compound	space group	system	method	remark	result
Sn$_{3}$NiBa$_{2}$	P-62m, #189	-	ML-r2SCAN	-	plasma frequency 2.5 eV
NiCuCo$_{3}$Ti$_{3}$	P3m1, #156	Cu/Co site exchange, charge: 0	ML-r2SCAN	-	formation energy of a close antisite pair -0.3 eV
Mg$_{5}$Sr$_{7}$Si$_{8}$O$_{28}$	P1, #1	-	ML-r2SCAN	-	static relative permittivity 9
Sn$_{3}$PtRh$_{2}$La$_{3}$	P-62m, #189	-	ML-r2SCAN	-	K$_{0}$ 101 GPa
Pbca ZnSb(100) on Pnnm PtO2(110)	-	-	ML-r2SCAN+rVV10 with HSE06 band edges	-	E$_{v}$(ZnSb) - E$_{v}$(PtO$_{2}$) 1.1 eV
Al$_{3}$Cu/a-Al$_{2}$O$_{3}$ interface, interfacial oxygen 7 nm⁻²	-	-	ML-r2SCAN	a learned potential made the glass; this method failed a lab check	effective work function of the metal on the dielectric 3.6 eV
Nb$_{2}$CdSr$_{3}$O$_{9}$	P6$_{3}$/mmc, #194	-	ML-G0W0 with spin-orbit coupling	-	estimated energy gap 5.1 eV
RhInCu$_{2}$S$_{4}$	I-4, #82	copper diffusing interstitially, ion charge: 1, path: the easiest	ML-r2SCAN on a learned potential's paths	-	migration energy ΔE$_{m}$ 0.1 eV
WB$_{2}$/AlAs (001) metal-semiconductor junction	-	-	ML-r2SCAN with HSE06 band edges	this method failed a lab check	E$_{c}$ − E$_{F}$ at the interface 0.8 eV
CaCsP	P4/nmm, #129	Mg$_{\mathrm{Cs}}$	ML-HSE06	further charges may be stable	(0/-1) thermodynamic transition level above the valence band edge 2.1 eV
crystalline Zr$_{3}$AlN$_{4}$/a-Al$_{2}$O$_{3}$ interface, interfacial oxygen 7 nm⁻²	-	-	ML-r2SCAN	a learned potential made the glass; this method failed a lab check	effective work function of the metal on the dielectric 4.7 eV
Hf (0001) bonded to CaZrO$_{3}$ (001)	-	-	ML-r2SCAN+rVV10	this method failed a lab check	work of separation 2.2 J/m2
ScPd on Si(001), with segregated Ti	-	-	ML-r2SCAN with HSE06 band edges	this method failed a lab check	E$_{c}$ − E$_{F}$ at the interface 0.2 eV
TbPr$_{4}$C$_{2}$	P6$_{3}$/mmc, #194	-	ML-PBEsol	4f levels left out	estimated energy gap 0.0 eV
TiC (100)/Ca$_{3}$SiO (001)	-	-	ML-r2SCAN+rVV10	this method failed a lab check	work of separation 1.0 J/m2
InAsO$_{4}$·Zn$_{2}$O	P-1, #2	-	ML-r2SCAN	without LO-TO splitting	ω$_{max}$(Γ) 800 1/cm
As (01-12)–single-layer ZrSe$_{2}$ interface	-	-	ML-r2SCAN+rVV10	-	energy per unit area to separate the interface into unrelaxed slabs 0.4 J/m2
amorphous Hf-Si-Al-O-N (cation ratio Hf:Si:Al = 53:24:23, N/(N+O) = 0.5)	-	-	ML-r2SCAN+rVV10	a learned potential made the glass	density 7.1 g/cm^3
amorphous Hf$_{0.47}$Al$_{0.28}$Zr$_{0.17}$La$_{0.08}$O$_{x}$	-	-	ML-r2SCAN+rVV10	a learned potential made the glass	energy of formation -3.6 eV per atom
amorphous Ge–S (28 at.% Ge and 72 at.% S)	-	-	ML-r2SCAN+D3	a learned potential made the glass	ΔE$_{f}$ -0.2 eV per atom
Mg28ZnInAg2	Ibam	-	ML-r2SCAN	-	electrical resistivity at 300 K 12 uOhm cm
Cd$_{2}$SbTe(0001) surface	P-6m2, #187	-	ML-r2SCAN+rVV10	-	surface formation energy 0.4 J/m2
TiAs$_{2}$O$_{7}$	C2/c, #15	Ru$_{\mathrm{As}}$, in the growth that favours it most	ML-r2SCAN with HSE06 band edges	further charges may be stable	defect formation enthalpy with the Fermi energy at midgap 1.6 eV
largely disordered HfPb/a-ZrO$_{2}$ interface, interfacial oxygen 7 nm⁻²	-	-	ML-r2SCAN	a learned potential made the glass	work per unit area to separate the interface without relaxation 3.9 J/m2
EuHP$_{4}$O$_{12}$	P-1, #2	migration of the oxygen vacancy, ion charge: -2, path: the easiest	ML-r2SCAN on a learned potential's paths	-	migration energy ΔE$_{m}$ 0.8 eV
CuCsPTeSe$_{2}$	P2$_{1}$/c, #14	-	ML-r2SCAN	-	modulus of elasticity in shear 7 GPa
K$_{3}$Cs$_{3}$Ge$_{3}$Sb$_{7}$	P1, #1	-	ML-r2SCAN+rVV10	without LO-TO splitting	ω$_{max}$(Γ) 254 1/cm
amorphous C–O (85 at.% C and 15 at.% O, density 2.340 g/cm³)	-	-	ML-r2SCAN+rVV10	a learned potential made the glass	Young's modulus (Y) 254 GPa
amorphous Zr$_{0.52}$La$_{0.33}$Si$_{0.15}$O$_{x}$	-	-	ML-r2SCAN with HSE06's shift	a learned potential made the glass; this method failed a lab check	estimated Tauc bandgap E$_{g}$ 5.3 eV
WBa$_{3}$N$_{4}$	Pmn2$_{1}$, #31	W$_{\mathrm{i}}$	ML-r2SCAN with HSE06 band edges	further charges may be stable	(+1/0) thermodynamic transition level above the valence band edge 2.2 eV
Zr2Ga on GaP(001)	-	-	ML-r2SCAN with HSE06 band edges	this method failed a lab check	E$_{c}$ − E$_{F}$ at the interface 1.0 eV
Hf$_{3}$NdS$_{6}$	I4$_{1}$/amd, #141	-	ML-r2SCAN	-	K$_{0}$ 83 GPa